# Neural-network predictions for materials that may not exist (not calculations)

monoclinic SrWBi (space group #12) by ML-DFT-PBEsol → bulk modulus 48.5 GPa
triclinic MnTe(PO4)2 (space group #1) by ML-r²SCAN+U → bulk modulus 56 GPa
orthorhombic BaGe3P2 (space group #59) by ML-DFT-r2SCAN → bulk modulus 50.6 GPa
cubic TiPdCuGa (space group #216) by ML-DFT-r2SCAN → bulk modulus 164 GPa